Estimates for ideal, clean interfaces

Within ML-estimated r2SCAN+rVV10, Pb(100) on Ni3Ge(100) is found to have an ideal work of separation of 3.09 J m-2.